Q: What does ML-HSE06 with spin–orbit coupling give for Zn0.875Cd0.125Se/In0.375Ga0.625P on GaAs(110) (remark: this method failed a lab check)?
A: The electron barrier from the first layer into the second layer is 0.19 eV.

Task: estimate the ML-HSE06 with spin–orbit coupling result for the ZnSe/InxGa1−xAs (x = 0.125) interface, strained to GaAs (110) (remark: this method failed a lab check).
Answer: electron barrier from the first layer into the second layer -0.18 eV

Task: estimate the ML-HSE06 with spin–orbit coupling result for the Si1−xGex (x = 0.96875)/Si0.6875Ge0.1875Sn0.125 interface, strained to GaAs (001) (remark: this method failed a lab check).
Answer: electron barrier from the first layer into the second layer -0.28 eV

Q: What does ML-HSE06 with spin–orbit coupling give for the Al0.125Ga0.875As0.8125P0.1875/Ge1−xSnx (x = 0.125) interface, strained to GaAs (001) (remark: this method failed a lab check)?
A: The electron barrier from the first layer into the second layer is -0.28 eV.

Q: What does ML-HSE06 with spin–orbit coupling give for the GaAs1−xSbx (x = 0.6875)/InxAl1−xAs (x = 0.125) interface, strained to InAs (110) (remark: this method failed a lab check)?
A: The electron barrier from the first layer into the second layer is 0.28 eV.

Q: What does ML-HSE06 with spin–orbit coupling give for the MgS1−xSex (x = 0.8125)/Zn0.4375Cd0.5625S0.5Te0.5 interface, strained to GaSb (001) (remark: this method failed a lab check)?
A: The electron barrier from the first layer into the second layer is -0.68 eV.

Task: estimate the ML-HSE06 with spin–orbit coupling result for the Si1−xGex (x = 0.1875)/AlAs interface, strained to GaAs (110) (remark: this method failed a lab check).
Answer: electron barrier from the first layer into the second layer 0.34 eV

Task: estimate the ML-HSE06 with spin–orbit coupling result for the InxGa1−xAs (x = 0.4375)/InxGa1−xP (x = 0.6875) interface, strained to AlSb (001) (remark: this method failed a lab check).
Answer: electron barrier from the first layer into the second layer 0.38 eV